Machine-learning estimates, not calculations

1. GaAs, Lu diffusing interstitially, q=+3: ML-estimated HSE migration barrier 1.68 eV